Predictions of a model fitted to DFT for possibly hypothetical materials (not first-principles results):

When SeB12C2 (space group Cm) (evaluated at temperature T = 300 K) is calculated with ML-r2SCAN, the lattice contribution to the thermal conductivity with 100 nm grains is 23.8 W/m·K.
We ran ML-r2SCAN on CuPt2 (space group Cm) and found that its total DOS at the Fermi energy is 0.78 per eV per atom.
We ran ML-r2SCAN on La2AlNi6PtAu2 (space group C2) and found that its ratio of absorption cross-section to particle volume for a small sphere suspended in water at wavelengths of 700 to 1350 nm is 4.21 μm²/μm³.
When La3Ni (space group Cmcm) is calculated with ML-r2SCAN, the minimum plasma energy ħω_p is 2.34 eV.
When Li6Ta2Ga2Se15 (space group Amm2) is calculated with ML-r2SCAN + SOC, the r2SCAN Eg w/ SOC is 1.35 eV.
When Nb2Ni3Se8 (space group Pbam) is calculated with ML-r2SCAN, the C66 is 19.4 GPa.
We ran ML-r2SCAN on Dy2CO (space group R-3m) and found that its ε2 at 633 nm is 7.3.
We ran ML-r2SCAN on La4YTi3Ni4Ge8 (space group I-4m2) and found that its Im ε_inter at ħω = 5 eV is 9.8.